amorphous Ta67Al24B9 oxynitride with 11% N by ML-r2SCAN with HSE06's shift (remark: a learned potential made the glass; this method failed a lab check) => predicted Tauc gap 4.15 eV
amorphous B66La21Ti13 oxide by ML-r2SCAN with HSE06's shift (remark: a learned potential made the glass; this method failed a lab check) => predicted Tauc gap 4.53 eV
GeAsSe glass (atomic ratio Ge:As:Se = 47:24:29) by ML-r2SCAN with HSE06's shift (remark: a learned potential made the glass; this method failed a lab check) => predicted Tauc gap 0.59 eV
AgAsSe glass (atomic ratio Ag:As:Se = 29:30:41) by ML-r2SCAN with HSE06's shift (remark: a learned potential made the glass; this method failed a lab check) => predicted Tauc gap 0.77 eV
Ta–Pb–O glass (19.5 at.% Ta, 15.9 at.% Pb and 64.6 at.% O) by ML-r2SCAN with HSE06's shift (remark: a learned potential made the glass; this method failed a lab check) => predicted Tauc gap 4.00 eV
Al–Si–La–O–N glass (20.4 at.% Al, 11.2 at.% Si, 8.4 at.% La, 49.3 at.% O and 10.8 at.% N) by ML-r2SCAN with HSE06's shift (remark: a learned potential made the glass; this method failed a lab check) => predicted Tauc gap 5.19 eV
amorphous Zr68Ta26Ba6 oxide by ML-r2SCAN with HSE06's shift (remark: a learned potential made the glass; this method failed a lab check) => predicted Tauc gap 4.94 eV
amorphous Ca49Mg44Si7 oxynitride with 17% N by ML-r2SCAN with HSE06's shift (remark: a learned potential made the glass; this method failed a lab check) => predicted Tauc gap 3.40 eV
amorphous Ge38Zn26Ta19Ga17 oxide by ML-r2SCAN with HSE06's shift (remark: a learned potential made the glass; this method failed a lab check) => predicted Tauc gap 4.33 eV
Ta–La–O glass (25.8 at.% Ta, 3.9 at.% La and 70.3 at.% O) by ML-r2SCAN with HSE06's shift (remark: a learned potential made the glass; this method failed a lab check) => predicted Tauc gap 4.72 eV
amorphous Li21In34Se45 by ML-r2SCAN with HSE06's shift (remark: a learned potential made the glass; this method failed a lab check) => predicted Tauc gap 1.45 eV
Si–Na–Ti–O glass (29.9 at.% Si, 4.6 at.% Na, 1.1 at.% Ti and 64.3 at.% O) by ML-r2SCAN with HSE06's shift (remark: a learned potential made the glass; this method failed a lab check) => predicted Tauc gap 5.08 eV